Predictions of a model fitted to DFT:

## Li2CuSiIrS4 [#2], temperature: 300
ML-r2SCAN+rVV10 results
mean κ_lat at room temperature with no phonon–isotope scattering (r2SCAN phonon BTE): 3.5 W m⁻¹ K⁻¹

## Ca9Bi2Te6 [#14]
ML-r2SCAN+rVV10 results
mean κ_lat at room temperature with no phonon–isotope scattering (r2SCAN phonon BTE): 1.58 W m⁻¹ K⁻¹

## scandium sesquitelluride [#148]
ML-r2SCAN+rVV10 results
mean κ_lat at room temperature with no phonon–isotope scattering (r2SCAN phonon BTE): 3.5 W m⁻¹ K⁻¹

## Sr10Ho2Se2S11 [Cm], at 300 K
ML-r2SCAN+rVV10 results
lattice thermal conductivity without isotope scattering: 5.3 W m⁻¹ K⁻¹

## tungsten dibromide dioxide [#62], T = 300 K
ML-r2SCAN meta-GGA results
lattice thermal conductivity without isotope scattering: 3.4 W m⁻¹ K⁻¹

## BaSiAs2 [C2], temperature: 300
ML-r2SCAN meta-GGA results
mean κ_lat at room temperature with no phonon–isotope scattering (r2SCAN phonon BTE): 1.18 W m⁻¹ K⁻¹

## LiGaAs2O7 [C2], at 300 K
ML-r2SCAN meta-GGA results
lattice thermal conductivity without isotope scattering: 2.95 W m⁻¹ K⁻¹

## Na2H3FeO4 [Pnnm], at 300 K
ML-r2SCAN+U results
lattice thermal conductivity without isotope scattering: 2.23 W m⁻¹ K⁻¹

## YbCr7Br16 [C2/c], at 300 K
ML-r2SCAN+rVV10 results
lattice thermal conductivity without isotope scattering: 0.74 W m⁻¹ K⁻¹

## Fe2Pt2O7 [#227], T = 300 K
ML-r2SCAN+U results
lattice thermal conductivity without isotope scattering: 6.8 W m⁻¹ K⁻¹

## Ca6SnCl8 [P21/c], at 300 K
ML-r2SCAN meta-GGA results
lattice thermal conductivity without isotope scattering: 1.19 W m⁻¹ K⁻¹

## Cd2In6Ge2AsN9 [C2]
ML-r2SCAN+rVV10 results
mean κ_lat at room temperature with no phonon–isotope scattering (r2SCAN phonon BTE): 21.6 W m⁻¹ K⁻¹

## AlSbO3 [#148]
ML-r2SCAN+rVV10 results
mean κ_lat at room temperature with no phonon–isotope scattering (r2SCAN phonon BTE): 30.7 W m⁻¹ K⁻¹

## dilithium peroxide [#12]
ML-r2SCAN meta-GGA results
mean κ_lat at room temperature with no phonon–isotope scattering (r2SCAN phonon BTE): 9.7 W m⁻¹ K⁻¹

## Ba5Cu4Ge3Se10 [#160]
ML-r2SCAN meta-GGA results
mean κ_lat at room temperature with no phonon–isotope scattering (r2SCAN phonon BTE): 0.55 W m⁻¹ K⁻¹

## MgGaCH [#166], temperature: 300
ML-r2SCAN meta-GGA results
mean κ_lat at room temperature with no phonon–isotope scattering (r2SCAN phonon BTE): 7.1 W m⁻¹ K⁻¹